Estimates for ideal, clean interfaces

compound  functional  remark  result
film of Pm-3m NdZn(100) on Pm-3m TbZn(110)  ML-estimated r2SCAN+rVV10  -  work of separation per unit area 2.36 J/m^2
film of P6/mmm TaB2(10-11) on F-43m ErNiSb(110)  ML-estimated r2SCAN+rVV10  this method failed a lab check: work of separation  work of separation per unit area 2.42 J/m^2
film of Pnma ThS2(100) on F-43m ZnTe(100)  ML-estimated r2SCAN+rVV10  -  work of separation per unit area 0.55 J/m^2
film of I4/mmm Gd2BiO2(103) on Pm-3m NdCd(110)  ML-estimated r2SCAN+rVV10  -  work of separation per unit area 1.53 J/m^2
film of P42/mnm TaO2(110) on R-3m Ba2NF(0001)  ML-estimated r2SCAN+rVV10  this method failed a lab check: work of separation  work of separation per unit area 1.71 J/m^2
film of Fm-3m Cu(100) on Pm-3n Nb3Sn(100)  ML-estimated r2SCAN+rVV10  -  work of separation per unit area 3.15 J/m^2
film of Pm-3m Ni3Si(111) on P63/mmc TaS2(0001)  ML-estimated r2SCAN+rVV10  -  work of separation per unit area 1.68 J/m^2
film of Pm-3m NiAl(111) on P-3m1 HfTe2(0001)  ML-estimated r2SCAN+rVV10  -  work of separation per unit area 1.46 J/m^2
film of P21/c Pt5Se4(001) on Pm-3m LiTl(100)  ML-estimated r2SCAN+rVV10  -  work of separation per unit area 2.03 J/m^2
P63/mmc V2AlC(0001) on I4/mmm Mn3Ga(001)  ML-estimated r2SCAN+rVV10  -  work of separation per unit area 4.38 J/m^2
film of I4/mmm Li2CN2(101) on Fdd2 Ag2O3(010)  ML-estimated r2SCAN+rVV10  -  work of separation per unit area 1.66 J/m^2
film of F-43m GaAs(110) on Pm-3m KZnF3(110)  ML-estimated r2SCAN+rVV10  -  work of separation per unit area 0.83 J/m^2
film of Fm-3m Pt(110) on Pm-3m VTc(100)  ML-estimated r2SCAN+rVV10  -  work of separation per unit area 5.94 J/m^2
Pt(111)/NaCl(001)  ML-estimated r2SCAN+rVV10  this method failed a lab check: a work of adhesion's change between two substrates  interface separation energy 0.54 J/m^2
Pm-3m Ti3AlN(100) on Fd-3m Ge(110)  ML-estimated r2SCAN+rVV10  this method failed a lab check: work of separation  work of separation per unit area 2.47 J/m^2
film of P21/c TaON(100) on Pna21 CdP2(010)  ML-estimated r2SCAN+rVV10  -  work of separation per unit area 0.67 J/m^2
film of Fm-3m Rb2PbCl6(111) on Immm Sr2PdO3(001)  ML-estimated r2SCAN+rVV10  -  work of separation per unit area 0.7 J/m^2
film of Pnnm CuSe2(010) on I4/mmm TiAl3(112)  ML-estimated r2SCAN+rVV10  -  work of separation per unit area 1.62 J/m^2
film of P63/mmc Ti3Al(0001) on P6/mmm NdGa2(0001)  ML-estimated r2SCAN+rVV10  -  work of separation per unit area 3.18 J/m^2
film of Im-3m Fe(110) on I4/mmm WSi2(001)  ML-estimated r2SCAN+rVV10  -  work of separation per unit area 4.46 J/m^2
P-31c Ti6O(0001) on Fm-3m PbS(100)  ML-estimated r2SCAN+rVV10  this method failed a lab check: work of separation  work of separation per unit area 2.93 J/m^2
I4/mcm Zr2Si(001) on P42/mnm MoO2(001)  ML-estimated r2SCAN+rVV10  -  work of separation per unit area 4.35 J/m^2
film of P63/mmc Nb2AlC(0001) on I4/mmm K2HgO2(001)  ML-estimated r2SCAN+rVV10  this method failed a lab check: work of separation  work of separation per unit area 0.63 J/m^2
C2/c Cu6Sn5(001) on R-3m KLaO2(10-14)  ML-estimated r2SCAN+rVV10  this method failed a lab check: work of separation  work of separation per unit area 0.85 J/m^2